Surrogate-model predictions

Calculations on the niobium-manganese pair (Nb_{Al}–Mn_{Al}) in AlN (aluminum nitride) with surrogate HSE06 yield a complex binding energy for neutral defects (positive means attraction) of 2.55 eV.

With ML-estimated HSE06, we obtain for a vacancy of O next to interstitial Li in β-Ga2O3 (C2/m) a complex binding energy for V_{O}^{×} + Li_{i}^{•} -> (V_{O}–Li_{i})^{•} (positive means attraction) of 0.17 eV.

With ML-estimated HSE06, we obtain for the molybdenum-magnesium pair (Mo_{Hf}–Mg_{Hf}) in HfO2 (hafnia) (Pca2_1) a complex binding energy for Fermi level in the middle of the gap (positive means attraction) of 0.64 eV.

Calculations on the hafnium-arsenic pair (Hf_{Zn}–As_{O}) in ZnO (zinc(II) oxide) with surrogate HSE06 yield a complex binding energy for As_{O}^{•} + Hf_{Zn}^{••} -> (As_{O}–Hf_{Zn})^{•••} (positive means attraction) of -0.63 eV.